{"formula": "orthorhombic BiY2LuO7", "sg": "Cmcm, No. 63", "xc": "ML-r²SCAN", "F_vib including zero-point energy at 200 K [meV atom⁻¹]": 46.5}
{"formula": "cubic Zn6Co", "sg": "Fm-3m, No. 225", "xc": "ML-r²SCAN", "F_vib including zero-point energy at 200 K [meV atom⁻¹]": 0.9}
{"formula": "tetragonal TiCa3O5", "sg": "P4/mmm, No. 123", "xc": "ML-r²SCAN", "F_vib including zero-point energy at 200 K [meV atom⁻¹]": 50.5}
{"formula": "Sr3NiSn3GeSe6O3", "sg": "C2/m", "xc": "ML-r2SCAN+rVV10", "F_vib including zero-point energy at 200 K [meV atom⁻¹]": 3.7}